Machine-learning estimates, not calculations

We ran ML-r2SCAN+rVV10 on a film of cubic zinc sulfide (110) on PbFCl-type lanthanum fluorosulfide (001) and found that its work of separation per unit area is 0.34 J/m².
When a film of trigonal barium zincate (10-12) on monoclinic gallium oxide (100) is calculated with ML-r2SCAN+rVV10, the work of separation per unit area is 1.13 J/m².
When I4/mcm Ta5Ge3(110) on P-6m2 MoP(10-11) is calculated with ML-r2SCAN+rVV10, the work of separation per unit area is 4.03 J/m².
When a film of tantalum nitride (11-20) [P-62m] on tetragonal CuAu (110) is calculated with ML-r2SCAN+rVV10, the work of separation per unit area is 1.62 J/m².
We ran ML-r2SCAN+rVV10 on a film of tetragonal calcium molybdate (001) on rhombohedral barium hexafluorostannate (10-10) and found that its work of separation per unit area is 0.7 J/m².
When a film of cubic rhodium silicide (110) on cubic MgSe2 (110) is calculated with ML-r2SCAN+rVV10 (remark: this method failed a lab check: work of separation), the work of separation per unit area is 1.35 J/m².
When ruthenium (0001) in contact with strontium molybdate (001) (scheelite type) is calculated with ML-r2SCAN+rVV10 (remark: this method failed a lab check: a work of adhesion's change between two substrates), the interface separation energy is 0.99 J/m².
We ran ML-r2SCAN+rVV10 on a film of orthorhombic cobalt digermanide (111) on cubic strontium oxide (100) (remark: this method failed a lab check: work of separation) and found that its work of separation per unit area is 0.86 J/m².